Estimated by a model fitted to DFT

- rock-salt CTa in Fm-3m, vacancy-mediated vanadium diffusion on the Ta sublattice: ML-predicted DFT-r2SCAN migration barrier 4.61 eV
- rock-salt TiN, Ta substituting N and migrating via a N vacancy: estimated r2SCAN hopping barrier for long-range diffusion 4.28 eV
- Y3Al5O12 in Ia-3d, interstitial Ta atoms [0], garnet: estimated r2SCAN migration barrier 1.09 eV
- zircon, ZrSiO4, 0 state of C_O–V_O pair: ML-predicted r2SCAN migration barrier 2.27 eV
- LiTaO3 in R3c, Pd migration by the interstitial mechanism, rhombohedral, charge +2: surrogate r2SCAN long-range migration barrier 1.68 eV
- HfSiO4 in I41/amd, Mn on interstitial sites in charge state 0, zircon-type: estimated r2SCAN diffusion barrier 0.59 eV
- Si2N2O, mobile interstitial Mo with charge +3, orthorhombic: surrogate r2SCAN activation energy for migration 0.93 eV
- La2O3, mobile interstitial Bi with charge +5, hexagonal: ML-r2SCAN migration barrier 1.81 eV
- ZrO2 in P42/nmc, diffusing Mo interstitials carrying total charge +1, tetragonal: surrogate HSE06 diffusion barrier 1.98 eV
- Sc2O3 in Ia-3, interstitial W atom carrying total charge 0, bixbyite: ML-predicted r2SCAN migration enthalpy 2.3 eV
- YOF in R-3m, S_int, q = +2, rhombohedral: estimated r2SCAN migration barrier 1.51 eV
- SiGe, ordered as zinc blende (the real alloy is random), Bi interstitial [0]: ML-predicted HSE06 hopping barrier for long-range diffusion 1.52 eV
- CdTe in F-43m, Cu(Cd) diffusing via V(Cd) [-2], zinc-blende: surrogate r2SCAN migration barrier 1.22 eV
- InP, diffusing Ru interstitials, q = +2, zinc-blende: surrogate HSE06 energy barrier for diffusion (excluding formation) 1.48 eV
- GaAs, substitutional Na on the Ga sublattice diffusing with a Ga vacancy carrying total charge -5, zinc-blende: ML-r2SCAN rate-limiting migration barrier 2.13 eV
- HfZrO4, Ta in interstitial configuration [+3], ordered ferroelectric: ML-predicted r2SCAN energy barrier for diffusion (excluding formation) 2.34 eV